Predictions of a model fitted to DFT for possibly hypothetical materials:

1. Sr3Al2N4 (P213), neutral N vacancy, N-rich: ML-r2SCAN formation enthalpy 3.92 eV
2. Zr$_{7}$Sn$_{2}$C$_{6}$ (No. 164): ML-PBEsol shear modulus G 118 GPa
3. PdSn$_{4}$–AlGaN$_{2}$(000-1) interface: ML-r2SCAN with HSE06 band edges (remark: this method failed a lab check) n-type Schottky barrier height 2.24 eV
4. Mn2Te3 (R-3m), (10-17) surface: ML-RPBE adsorption energy of OH calculated with the RPBE functional 0.68 eV
5. Cu(100)/1L-InSe: ML-r2SCAN+rVV10 ideal work of separation (unrelaxed) 0.85 J m-2
6. CsIn$_{5}$S$_{8}$ (No. 12): ML-r2SCAN (remark: without LO-TO splitting) top zone-centre optical mode 348 1/cm
7. glassy Ti$_{0.48}$Si$_{0.47}$Y$_{0.05}$O$_{1.802}$N$_{0.115}$: ML-r2SCAN (remark: a learned potential made the glass) estimated E$_{g}$ (with band tails) 2.63 eV
8. glassy 35.1La$_{2}$O$_{3}$-55.4MgO-9.5SiO$_{2}$ (mol%): ML-HSE06 (remark: a learned potential made the glass) estimated E$_{g}$ (with band tails) 4.79 eV
9. Zr$_{9}$C$_{8}$Sb$_{2}$ (No. 187), (20-21)-oriented surface: ML-r2SCAN work function Φ 3.61 eV
10. amorphous SiO2/HfO2 with an oxide layer of 75% Sm and 25% Sc: ML-r2SCAN (remark: a learned potential made the glass; this method failed a lab check; the HfO2 is largely crystalline) gate threshold voltage shift -0.424 V
11. C$_{5}$H$_{6}$O$_{7}$U (No. 4): ML-r2SCAN κ$_{L}$ (avg., isotopically pure, 300 K, r2SCAN-BTE) 1.16 W/(m K)
12. In(101) on Ga2O3(0001) (corundum structure): ML-r2SCAN+rVV10 with HSE06 band edges n-type Schottky barrier height 1.27 eV
13. Ca26ZnF54 (Fm-3m), at 300 K: ML-r2SCAN isotopically pure lattice thermal conductivity 3.9 W/(m K)
14. BL MnI$_{2}$O$_{6}$: ML-r2SCAN+rVV10 (remark: this method failed a lab check) work of separation W$_{sep}$ 0.732 J m-2
15. Sc$_{2}$TbO (No. 63): ML-r2SCAN compression modulus 83 GPa
16. glassy 74.2SiO$_{2}$-22.7SrO-3.1La$_{2}$O$_{3}$ (mol%): ML-HSE06 (remark: a learned potential made the glass) estimated E$_{g}$ (with band tails) 5.54 eV
17. SrSnO3/Ba0.5Sr0.5HfO3 on SrHfO3(001): an ML model of a dielectric-dependent hybrid+SOC (remark: this method failed a lab check) valence band lineup (first layer measured from the second layer) -0.14 eV
18. glassy W$_{21}$Ag$_{22}$S$_{57}$: ML-r2SCAN (remark: a learned potential made the glass) ε$_{s}$ 14.7
19. ordered Zn$_{0.5}$Cd$_{0.5}$Se (No. 156), point defect Zn$_{Cd}$, growth conditions most conducive to defect formation: ML-r2SCAN+rVV10 with HSE06 band edges (remark: further charges may be stable) ΔH$_{f}$ (E$_{F}$ = E$_{VBM}$ + E$_{g}$/2) -0.02 eV
20. Ba3Eu3Ga10Ge6Os9 (P63/mmc): ML-r2SCAN estimated band gap 0.00 eV
21. Fe$_{4}$C (No. 149): ML-r2SCAN estimated band gap 0.00 eV
22. SbAsO$_{3}$ (No. 14), point defect Ca$_{As}$, growth conditions most conducive to defect formation: ML-r2SCAN+rVV10 with HSE06 band edges (remark: further charges may be stable) ΔH$_{f}$ (E$_{F}$ = E$_{VBM}$ + E$_{g}$/2) 1.68 eV
23. LaPu5S6 (C2/m), (10-1) surface: ML-r2SCAN work function Φ 2.41 eV
24. YPd$_{3}$–GaSb(110) interface: ML-r2SCAN interface energy per unit area 0.09 J m-2
25. low-temperature Ru$_{2}$Ge$_{3}$: ML-r2SCAN ε$_{inf}$ 23.4
26. K$_{2}$LiCaBr$_{5}$ (No. 36), point defect Ca$_{i}$, growth conditions most conducive to defect formation: ML-r2SCAN+rVV10 with HSE06 band edges (remark: further charges may be stable) ΔH$_{f}$ (E$_{F}$ = E$_{VBM}$ + E$_{g}$/2) -0.41 eV
27. GaAs$_{1-x}$Sb$_{x}$ (x = 0.75)/In$_{0.0625}$Al$_{0.625}$Ga$_{0.3125}$As heterojunction, (001) orientation, at the in-plane lattice constant of Al$_{0.4375}$Ga$_{0.5625}$As: ML-HSE06+SOC (remark: this method failed a lab check) conduction band lineup (second layer measured from the first layer) 0.11 eV
28. Eu4MgFe3GeP2C3 (Pnma): ML-r2SCAN compression modulus 74 GPa
29. K$_{6}$MgCl$_{8}$ (No. 125): ML-r2SCAN+rVV10 valence-band hole effective mass 6.6 m_e
30. SrGa$_{3}$Ge (No. 107): ML-r2SCAN+rVV10 estimated band gap 0.00 eV
31. Sn2GeO4 (Pc): ML-HSE06 estimated band gap 2.34 eV
32. MnNbO$_{4}$ (No. 109), (103)-oriented surface: ML-r2SCAN E$_{surf}$ 0.87 J m-2